ML estimates for known or invented materials (not first-principles results)

crystal & space group & case & functional & energy to exchange two nearby atoms [eV] \\
\hline
orthorhombic Mn$_{3}$Co$_{2}$Te & Cmcm & cobalt–tellurium anti-site defect pair, charge: 0 & ML-r²SCAN & 2.10 \\
hexagonal TiV$_{3}$Se$_{6}$ & P6$_{3}$22 & vanadium–titanium anti-site defect pair, charge: 0 & ML-r²SCAN & 0.66 \\
tetragonal TiWFe$_{4}$BeSi & I4$_{1}$md & tungsten–beryllium anti-site defect pair, charge: 0 & ML-r²SCAN+rVV10 & 1.33 \\
orthorhombic Na$_{2}$W$_{2}$O$_{7}$ & Cmc2$_{1}$ & sodium–tungsten anti-site defect pair, charge: 0 & ML-r²SCAN & 3.67 \\
tetragonal Co$_{3}$Si & I4/mcm & cobalt–silicon anti-site defect pair, charge: 0 & ML-r²SCAN & 0.66 \\
KBi2F7 & Cmmm & K and Bi on each other's sites, charge: 0 & ML-r²SCAN & 0.78 \\
triclinic Al$_{11}$O$_{15}$N & P1 & nitrogen–oxygen anti-site defect pair, charge: 0 & ML-r²SCAN & -0.23 \\
CaSc2Zn6 & P6/mmm & Ca and Zn on each other's sites, charge: 0 & ML-r²SCAN & 2.01 \\
cubic Zn$_{4}$In$_{6}$Se$_{13}$ & I$\bar{4}$3m & indium–selenium anti-site defect pair, charge: 0 & ML-r²SCAN & 4.12 \\
AgScAs2Te6 & P-31c & Ag and Sc on each other's sites, charge: 0 & ML-r²SCAN+rVV10 & 0.39 \\
monoclinic BaIrIn & C2/m & barium–iridium anti-site defect pair, charge: 0 & ML-r²SCAN & 3.45 \\
ScTiNb7AlC8 & I4/mmm & Nb and Ti on each other's sites, charge: 0 & ML-r²SCAN & -0.27 \\
orthorhombic LaFeSi$_{2}$ & Cmcm & silicon–lanthanum anti-site defect pair, charge: 0 & ML-r²SCAN & 4.61 \\
hexagonal AlN & P6$_{3}$/mmc & aluminum–nitrogen anti-site defect pair, charge: 0 & ML-r²SCAN+rVV10 & 14.33 \\
monoclinic LuBiO$_{4}$ & C2/c & bismuth–lutetium anti-site defect pair, charge: 0 & ML-r²SCAN & 1.30 \\
monoclinic YRuZn$_{2}$ & P2$_{1}$/m & ruthenium–zinc anti-site defect pair, charge: 0 & ML-r²SCAN & 0.54 \\